## monolayer h-BN/Ni(100) interface
ML-r2SCAN+rVV10 with HSE06 band edges results
remark: this method failed a lab check
Schottky barrier height for electrons: 2.2 eV

## Hf3Au on amorphous HfO2
ML-DFT (r2SCAN) results
remark: a learned potential made the glass
ideal work of separation with unrelaxed surfaces: 3.6 J/m^2

## BaCoAsO<sub>4</sub>F (space group P2<sub>1</sub>2<sub>1</sub>2<sub>1</sub>, no. 19)
ML-r2SCAN+U+rVV10 results
enthalpy of formation: -2.3 eV atom⁻¹

## Sn<sub>2</sub>RuSc<sub>2</sub> (space group C2/m, no. 12)
ML-DFT (r2SCAN) results
enthalpy of formation: -0.6 eV atom⁻¹

## CoFeCa<sub>4</sub>Cl<sub>4</sub>O<sub>4</sub> (space group P-1, no. 2), temperature: 300 K
ML-r2SCAN+U results
isotopically pure lattice thermal conductivity: 2.0 W/m·K

## C<sub>14</sub>H<sub>17</sub>N<sub>3</sub>Se<sub>4</sub> (space group P-1, no. 2)
ML-r2SCAN+rVV10 results
average electron effective mass: 3 m0

## sodium erbium fluoride (space group I4<sub>1</sub>/amd, no. 141)
ML-DFT (r2SCAN) results
static dielectric constant ε<sub>0</sub>: 8

## Pt(001)/scheelite-type SrMoO<sub>4</sub>(112)
ML-r2SCAN+rVV10 with HSE06 band edges results
Schottky barrier height for electrons: 1.8 eV

## amorphous Ta66Ge23Al11 oxide
ML-r2SCAN+rVV10 results
remark: a learned potential made the glass
formation energy: -2.8 eV atom⁻¹

## Ti<sub>2</sub>Si (1 0 1) (space group I4/mcm, no. 140)
ML-DFT (PBEsol) results
E<sub>surf</sub>: 2.4 J/m^2

## In<sub>2</sub>Mg<sub>2</sub>Se<sub>4</sub>O (space group P-3m1, no. 164)
ML-r2SCAN+rVV10 results
bulk elastic modulus: 41 GPa

## C<sub>10</sub>H<sub>10</sub>O<sub>6</sub> (0 1 1) (space group P-1, no. 2)
ML-DFT (r2SCAN) results
IP: 6.1 eV

## Ca<sub>3</sub>Zn<sub>4</sub>Si<sub>2</sub>Ni<sub>3</sub>Pd<sub>4</sub> (space group I4/mmm, no. 139)
ML-DFT (r2SCAN) results
free-carrier plasma frequency: 4.1 eV

## Ho/6H-SiC(000-1) stack
ML-DFT (r2SCAN) results
interfacial energy γ: 0.8 J/m^2

## SrHfN2 (space group R-3m), interstitial H
ML-hybrid DFT (HSE06) results
remark: further charges may be stable
(+1/0) CTL above the VBM: 1.2 eV

## interface of In<sub>0.25</sub>Al<sub>0.75</sub>As<sub>0.375</sub>P<sub>0.625</sub> with AlAsP (P content 56.25%), (001) orientation, at the in-plane lattice constant of AlAs
ML-HSE06+SOC results
remark: this method failed a lab check
VBO (In<sub>0.25</sub>Al<sub>0.75</sub>As<sub>0.375</sub>P<sub>0.625</sub> − AlAs<sub>0.4375</sub>P<sub>0.5625</sub>): 0.1 eV

## Li2MgSi2Te4Rh6 (space group Pm), (011) surface
an ML model of the study of adsorption in HSE06+D4 (starting from r2SCAN's structures) results
hydrogen adsorption energy E<sub>ads</sub> at the HSE06-D4 level: -0.7 eV

## HgCdTi<sub>3</sub>Li<sub>5</sub>Sb<sub>2</sub>As<sub>3</sub> (space group I-4m2, no. 119)
ML-r2SCAN+D4 results
modulus of rigidity: 34 GPa

## interface of β-Al<sub>1.25</sub>In<sub>0.5</sub>Ga<sub>0.25</sub>O<sub>3</sub> with β-(Al<sub>0.25</sub>Ga<sub>0.75</sub>)<sub>2</sub>O<sub>3</sub>, (010) orientation, at the in-plane lattice constant of β-Al<sub>0.5</sub>Ga<sub>1.5</sub>O<sub>3</sub>
an ML model of a dielectric-dependent hybrid+SOC results
remark: this method failed a lab check
VBO (β-Al<sub>1.25</sub>In<sub>0.5</sub>Ga<sub>0.25</sub>O<sub>3</sub> − β-Al<sub>0.5</sub>Ga<sub>1.5</sub>O<sub>3</sub>): -0.2 eV

## HfUBaS<sub>6</sub> (0001) (space group P-31c, no. 163)
ML-DFT (r2SCAN) results
IP: 4.4 eV

## amorphous Si<sub>24.4</sub>Ca<sub>18.4</sub>O<sub>37.2</sub>N<sub>20</sub>
ML-r2SCAN+rVV10 results
remark: a learned potential made the glass
formation energy: -2.5 eV atom⁻¹

## Si<sub>24</sub>H<sub>36</sub>N<sub>2</sub>O<sub>6</sub>S<sub>2</sub> (space group P-1, no. 2)
ML-r2SCAN+rVV10 results
effective mass of holes: 5 m0

## amorphous Hf<sub>30.5</sub>Mg<sub>10.2</sub>O<sub>35.6</sub>N<sub>23.7</sub>
ML-DFT (r2SCAN) results
remark: a learned potential made the glass
zero-frequency dielectric constant: 21

## Na2CuP (space group P63/mmc), (0001) surface
ML-DFT (r2SCAN) results
r²SCAN adsorption energy of F: -1.8 eV

## InCa<sub>2</sub>SbO<sub>6</sub> (space group C2/m, no. 12), oxygen-site chlorine (Cl<sub>O</sub>)
ML-DD-RSH-CAM results
remark: further charges may be stable
(+1/0) CTL above the VBM: 5.3 eV

## ZnYCaSbTe<sub>2</sub> (space group R-3m, no. 166)
ML-DFT (r2SCAN) results
estimated energy gap: 0.5 eV

## monolayer ZrS<sub>3</sub>/Mo(110) interface
ML-r2SCAN+rVV10 results
work of separation without relaxation: 5.0 J/m^2

## ScB<sub>12</sub>/GaSb(110) stack
ML-DFT (r2SCAN) results
interfacial energy γ: 1.4 J/m^2

## BeInGaSe4 (space group Pmc21)
ML-DD-r2SCANH with spin-orbit coupling results
estimated energy gap: 2.5 eV

## Cr<sub>2</sub>Ga<sub>4</sub>O<sub>9</sub> (space group P-3c1, no. 165)
ML-DFT (r2SCAN) results
ε<sub>∞</sub> (r2SCAN): 4.6

## TlZr<sub>2</sub>Sb<sub>2</sub>S<sub>4</sub>I<sub>7</sub> (space group P4/mmm, no. 123)
ML-r2SCAN and r2SCAN+rVV10 results
static dielectric constant ε<sub>0</sub>: 27

## CdNaSb (space group Pbca, no. 61)
ML-DFT (r2SCAN) results
static dielectric constant ε<sub>0</sub>: 23